# Values estimated by a neural network for possibly hypothetical materials

K3Ga6Ge7As4 (F-43m); ML-r²SCAN+rVV10; average volume per atom 24 Å^3/atom
Sr2MgZn3Al4 (P-4m2); ML-r2SCAN; average volume per atom 22 Å^3/atom
YMg14ScCu3Sb3 (Cmm2); ML-r2SCAN; average volume per atom 22 Å^3/atom
Co4AgSb12 (Im-3); ML-r2SCAN; average volume per atom 22 Å^3/atom
Ca4Sc4BiSb3Te4 (R-3m); ML-r2SCAN; average volume per atom 29 Å^3/atom
InHg(SeO3)2 (P2_1/c); ML-r2SCAN; average volume per atom 15 Å^3/atom
Ca2Mn3Si2Ge4Ir2Ru (P3m1); ML-r2SCAN; average volume per atom 17 Å^3/atom
Ti2IrZn (Cmcm); ML-r2SCAN; average volume per atom 15 Å^3/atom
Cu2As2S6BrF (P3); ML-HSE06+D3; average volume per atom 22 Å^3/atom
Al3P (I-4); ML-r2SCAN; average volume per atom 18 Å^3/atom
BaFeCe2Se5 (I4/mcm); ML-r2SCAN; average volume per atom 27 Å^3/atom
Ir2Sn5 (P-1); ML-r²SCAN+rVV10; average volume per atom 22 Å^3/atom
Na8Ca3Th2ZnAs8 (P6_3); ML-r2SCAN; average volume per atom 25 Å^3/atom
Nb5Mo4Zn (P4/mmm); ML-r2SCAN; average volume per atom 17 Å^3/atom
SrLa2S2F4 (I4/mmm); ML-r2SCAN; average volume per atom 18 Å^3/atom
V4Sb3AsO16 (P-1); ML-r²SCAN+U; average volume per atom 12 Å^3/atom
CaSmCdPS2 (Cmcm); ML-r2SCAN; average volume per atom 24 Å^3/atom
SrLaGe4 (F-43m); ML-r2SCAN; average volume per atom 24 Å^3/atom
RhAgCuSn (F-43m); ML-r²SCAN+rVV10; average volume per atom 15 Å^3/atom
Mg6Ta3O11 (C2); ML-r2SCAN; average volume per atom 11 Å^3/atom
Yb4Au (C2/m); ML-r2SCAN; average volume per atom 31 Å^3/atom
NaCoH4 (P4/mmm); ML-r2SCAN; average volume per atom 8.6 Å^3/atom
Ti6IrN (P-1); ML-r2SCAN; average volume per atom 15 Å^3/atom
Mg2Zn2Ga2Pd14Au3 (Cmmm); ML-r2SCAN; average volume per atom 15 Å^3/atom
bcc arsenic; ML-r²SCAN+rVV10; average volume per atom 19 Å^3/atom
FeRu2Zn (Ama2); ML-r2SCAN; average volume per atom 13 Å^3/atom
Na2LiCdSi2Mo5 (Cm); ML-r2SCAN; average volume per atom 18 Å^3/atom
Sr2SbN3 (C2/m); ML-r²SCAN+rVV10; average volume per atom 16 Å^3/atom
Y3Zn3Ag3As4P2 (P4mm); ML-r2SCAN; average volume per atom 20 Å^3/atom
Gd3Sc2Ga6Os (P4/mmm); ML-r2SCAN; average volume per atom 20 Å^3/atom
Ba7Li4Hg3Te3S15 (P-1); ML-r²SCAN+rVV10; average volume per atom 26 Å^3/atom
Mn4CuC2P (P-6m2); ML-r2SCAN; average volume per atom 11 Å^3/atom